- amorphous Si48Al25B22W5 oxide: ML-r2SCAN+rVV10 (remark: a learned potential made the glass) density 2.51 g/cm3
- amorphous Sn49Ta46B5 oxide: ML-r2SCAN+rVV10 (remark: a learned potential made the glass) density 6.99 g/cm3